Within ML-r2SCAN+rVV10, the SrPt3Zn2(310) surface in Cmcm is found to have a γ_surf of 1.4 J/m2. Within ML-r2SCAN+rVV10, the Ba4Al3Sn(010) surface in Pmm2 is found to have a γ_surf of 0.5 J/m2. the MgBeBO(01-13) surface in P-3m1 was studied in ML-r2SCAN, where its γ_surf equals 1.6 J/m2. Within ML-r2SCAN, the (11-23) surface of Ca3CrN3 in P63/m is found to have a γ_surf of 0.9 J/m2.